Estimates, from a fitted model

# ML-estimated c-axis length [nm]; ML-estimated atomic volume [Å³/atom]; ML-estimated thermal conductivity [W/m·K]; ML-estimated highest phonon frequency [cm⁻¹]
CaRbN₄Ge₄ (P4/mmm): 0.990 16.92 3.8 750
Ni₈Sb₃ (R3): 0.540 13.20 29 260
NbCo₄Mn₃O₁₂ (R-3m): 1.626 10.16 3.2 690
Fe₁₇H₃Ce₂ (R-3m): 1.069 12.25 8 630
Er₂TaO₂ (I4/mmm): 1.013 15.44 11 440
CaCo₂B₁.₂₄As₀.₇₆ (I4/mmm): 1.178 13.41 28 550
Gd3NIrO9 (P63): 0.602 12.65 2.3 1000
TmAlCu (P-62m): 0.4273 18.53 24 290
TaAgS₂ (I-42d): 1.079 18.30 7.7 400
LuIn5O (P4/mmm): 1.068 22.3 28 260
Sc₂Fe₁₆.₁₅Mn₀.₈₅N₃.₁ (R-3m): 0.999 11.74 8 550
Tm₂CS₂N₂ (P-3m1): 1.016 17.95 4.5 1800
VIn₂ (P6₂22): 0.4685 19.85 3.2 230
Ag₂NaYCl₆ (R-3): 1.899 24.9 0.46 280
SmCo₁₀Re₂ (I4/mmm): 0.719 12.94 9 320
Ca₃Si₉B₃₆Ge (R3m): 1.385 10.50 18 1000
Pt3Ir (P63/mmc): 0.631 14.75 48 190
DyPtIr₄Ge₂ (R-3m): 0.870 15.94 7.7 270
EuMnAs0.9P0.1F (P4/nmm): 0.980 19.22 3.2 310
Ti₀.₉Ta₀.₁ (P6/mmm): 0.3390 17.53 12 280
MgBa₂Fe₂F₉ (R-3m): 1.667 14.20 1.5 530
RbCr₃Se₂O₆Cl₆ (P6₃mc): 1.261 19.58 1.8 770
CdLiSeF (P4/nmm): 0.954 16.93 1.9 410
Ba₄Gd₂Cu₂O₉ (P-4n2): 0.763 16.49 2.0 610
Na₂Sr₂Ta₃O₁₀ (I4/mmm): 1.977 13.30 2.2 880
La5Fe0.2Sb2.8 (I4/mcm): 0.875 31.8 1.2 160
Ca0.5Sr0.5Co1.92As2 (I4/mmm): 1.237 17.50 12 280
NaHf₂P₃O₁₂ (R-3c): 1.631 13.93 3.6 1200
LaIn2ClO4 (P4/mmm): 1.002 15.81 3.1 630
Ti₀.₆Ta₄.₄AlC₄ (P6₃/mmc): 2.589 12.35 19 730
K₂TeC₄ (I4/mmm): 1.200 22.6 3.2 1800
MnHgS₄N₄O₄ (I-4): 0.948 17.87 1.6 1500